Calculated results with some random noise added

{"formula": "m-HfO2", "case": "F(O)–S(O) pair", "xc": "approximate DFT-HSE06", "remark": "F_O–S_O(+5) may not be converged; a level of F_O–S_O may be missing", "transition level (3+/5+) above Ev [eV]": 1.24}